ScTaMn3Rh (P213) was studied in ML-r2SCAN, quasi-harmonic to first order, where its mean linear thermal expansion coefficient at 300 K from r2SCAN equals 10 10⁻⁶/K.
Within ML-r²SCAN, Ca2AgP (P21/m) is found to have a direction-averaged coefficient of linear thermal expansion (CLTE) at 300 K of 16 10⁻⁶/K.
Within ML-r2SCAN, quasi-harmonic to first order, SrIrTlH6 (F-43m, No. 216) is found to have a mean linear thermal expansion coefficient at 300 K from r2SCAN of 22 10⁻⁶/K.
Within ML-r²SCAN, MnGaSe2 (P2_12_12_1, No. 19) is found to have a direction-averaged coefficient of linear thermal expansion (CLTE) at 300 K of 11 10⁻⁶/K.